Machine-learning estimates, not calculations

| formula | space group | system | functional | remark | result |
|---|---|---|---|---|---|
| 2H-WSe$_2$ | - | Se-site N adjacent to W-site Zr | surrogate HSE06 | - | pairing energy (positive if bound) for N$_{\mathrm{Se}}$′ + Zr$_{\mathrm{W}}$′ -> (N$_{\mathrm{Se}}$–Zr$_{\mathrm{W}}$)′′ 0.06 eV |
| MgO | #225 | Mg-site Ga adjacent to Fe at an interstitial site | estimated HSE06 | - | pairing energy (positive if bound) for Ga$_{\mathrm{Mg}}^{•}$ + Fe$_{\mathrm{i}}^{•••}$ -> (Ga$_{\mathrm{Mg}}$–Fe$_{\mathrm{i}}$)$^{••••}$ -1.18 eV |
| rutile GeO2 | P42/mnm | S on O's site next to interstitial H | ML-HSE06 | shallow levels aren't counted | (5+/3+) defect level above the top of the valence band 0.25 eV |
| HfSiO4 | I41/amd | W on Si's site next to Zn on Si's site | surrogate HSE06 | shallow levels aren't counted | (2-/3-) defect level above the top of the valence band 6.67 eV |